Learned estimates of DFT results for real and hypothetical materials (not calculations)

In(001)/Ca₂GeO₄(100) interface | ML-r2SCAN+rVV10 | dipole potential step across the interface: 2.28 eV
Mo₅Si₃(110)/Ba₄Sb₂O(001) interface | ML-r2SCAN+rVV10 | dipole potential step across the interface: 1.91 eV
FeNi₃(111)/InAs(110) interface | ML-r2SCAN+rVV10 | dipole potential step across the interface: 0.82 eV
Fdd2 Ag2O3(010) on Pnna GePSe(001) | ML-r2SCAN+rVV10 | dipole potential step across the interface: 1.01 eV